ML estimates for known or invented materials:

## AgBiCa$_2$O$_6$ in P2$_1$/c
ML-r2SCAN results
elastic stiffness constant C$_{33}$: 158 GPa

## Cl$_6$InK$_2$La in R3
ML-r²SCAN+rVV10 results
splitting of the top two valence bands: 1.549 eV

## BaGe$_3$HfO$_9$ in P$\bar{6}$c2
ML-r2SCAN results
below-gap reflectance: 0.075

## film of tetragonal Ca$_4$Bi$_2$O(001) on cubic vanadium nitride (100)
ML-r²SCAN+rVV10 results
minimum interfacial distance: 2.38 Å

## cubic titanium nitride (100) contact to hexagonal gallium nitride (11$\bar{2}$0)
ML-r²SCAN+rVV10 with HSE06 band edges results
remark: this method failed a lab check
Schottky barrier Φ$_p$: 2.35 eV

## SrCrO4 in I41/amd
ML-r²SCAN + SOC results
valence-band spin-splitting strength α$_v$: 0.0000 eV Å

## MgMn$_3$S$_4$ in P$\bar{4}$m2
ML-r²SCAN+rVV10 and PBEsol+U results
absolute infrared intensity of the most intense band: 881 km/mol

## LaAgGa2Al in I-4m2
ML-r2SCAN results
R(633 nm): 54.1 %